Estimates, from a fitted model

OK so Nd0.95La0.05In3S6 has an ML-estimated band gap of 1.10 eV.
Similarly, the ML-estimated bandgap of PrLiW1.84S0.16O8 is 4.33 electron volts.
RbNaI3 shows an ML-estimated energy gap of around 2.28 eV.
Datasheet — Ag2HgSiSe4
ML-estimated fundamental gap ........ 1.56 eV